Machine-learning estimates for materials that may not exist (not calculations):

We ran ML-DFT-r2SCAN on ScMn4P2 [Cmmm] and found that its average elastic wave velocity v_m is 3.93 km s⁻¹.
We ran ML-DFT-r2SCAN on Zn₂Pt₄La [#139] and found that its average elastic wave velocity v_m is 1.91 km s⁻¹.
We ran ML-r2SCAN+U on NiBaB₂S₅ [#1] and found that its average elastic wave velocity v_m is 2.53 km s⁻¹.
When Cr₂ScKO₈ [#164] is calculated with ML-DFT-r2SCAN, the average elastic wave velocity v_m is 3.07 km s⁻¹.
When PtSr₃Se₆ [#191] is calculated with ML-DFT-r2SCAN, the average elastic wave velocity v_m is 1.76 km s⁻¹.
We ran ML-DFT-r2SCAN on GaGe₃Bi₂Pd₁₈ [#8] and found that its average elastic wave velocity v_m is 2.10 km s⁻¹.
We ran ML-DFT-r2SCAN on HfNaSr₂S₅ [#36] and found that its average elastic wave velocity v_m is 2.59 km s⁻¹.
We ran ML-DFT-r2SCAN on Sr3PdSb4 [Immm] and found that its average elastic wave velocity v_m is 2.08 km s⁻¹.
When AlGa₄Ag [#182] is calculated with ML-DFT-r2SCAN, the average elastic wave velocity v_m is 1.72 km s⁻¹.
We ran ML-DFT-r2SCAN on Ga₆HfSc₂ [#191] and found that its average elastic wave velocity v_m is 3.15 km s⁻¹.
When Ga₂AuMg [#164] is calculated with ML-DFT-r2SCAN, the average elastic wave velocity v_m is 1.88 km s⁻¹.
When Ca4Mn2InCoO10 [Cmc21] is calculated with ML-r2SCAN+rVV10, the average elastic wave velocity v_m is 3.93 km s⁻¹.